All results below come from a machine-learned surrogate that estimates what the named method would give; none is a calculation or measurement. Some random noise has been added.

For Mn at an interstitial site at the buried interface of Cd (hcp)-covered Si(110) (remark: an idealized interface), the ML-r2SCAN meta-GGA minimum segregation energy (interface minus semiconductor interior, at the most favourable site) is -0.6 eV.
Turning to an extra Mn atom between lattice sites placed at the Mo3Si-on-SiGe(110) interface (remark: an idealized interface), the ML-r2SCAN meta-GGA interfacial segregation energy amounts to about -2.46 eV.
If ML-HSE06 hybrid DFT is used for an added Al atom on top of the layer next to the Fe_Mo substitutional defect in 1L MoS2, the resulting neutral-pair binding energy is 2.45 eV.
The predicted best-site segregation energy for C at an interstitial site at the junction of Nb3Ge and Si(111) (remark: an idealized interface), using ML-r2SCAN meta-GGA, is about -3.82 eV.
Entry for α-Ge containing interstitial Mo attached to a vacancy with one Te on neighbouring lattice sites: ML-HSE06 hybrid DFT interstitial binding energy (relative to the existing neutral cluster and a distant neutral interstitial, positive if bound) = 2.5 eV.
The ML-HSE06 hybrid DFT prediction for the pair binding energy (energy released on pairing) for neutral defects of Cd on Ge's site next to Co on Ge's site in diamond-cubic Ge (Fd-3m) is about 0.2 eV.
For S-terminated Ti2SC(0001) coated with W(110), with Mn at 10.2 atoms per nm² at the boundary (remark: this method has passed no lab check, and failed one on pairs that react), ML-r2SCAN+rVV10 gives the relaxed separation energy per unit area as about 3.4 J/m2.
ML-HSE06 hybrid DFT predicts the pairing energy (positive if bound) for neutral pair from neutral constituents for the Ca-Cr pair (Ca_Ge–Cr_i) in diamond-cubic germanium to be 1.67 eV.
Result for the a-Al2Mg2O5/Si(001) heterointerface hosting a single Cr interstitial (remark: an idealized interface; a learned potential made the glass), ML-r2SCAN meta-GGA level, segregation energy per dopant atom: 0.3 eV.
The short answer is that the ML-r2SCAN meta-GGA segregation energy (final minus initial energy as the dopant leaves the semiconductor interior for the best interface site) for substitutional Be on the Ge site where GdSi meets Ge(001) (remark: an idealized interface) is about -1.42 eV.
